Zn15Ho2Li2 (R-3m) was studied in ML-r²SCAN+rVV10, where its formation energy from the elements equals -0.30 eV/atom. Within ML-HSE06 + spin-orbit coupling, AlAs0.25P0.75/In0.5Al0.25Ga0.25As0.25P0.75 on InP(001) (remark: this method failed a lab check) is found to have a valence band step from In0.5Al0.25Ga0.25As0.25P0.75 to AlAs0.25P0.75 of -0.19 eV. Co9MoTa2 (P4/mmm) was studied in ML-HSE06 hybrid DFT, where its estimated electronic band gap equals 0.00 eV. Ge2Si5As (P-3m1) (temperature: 300) was studied in ML-r2SCAN meta-GGA, where its isotopically pure average lattice thermal conductivity at room temperature (r2SCAN, BTE) equals 37 W/m-K.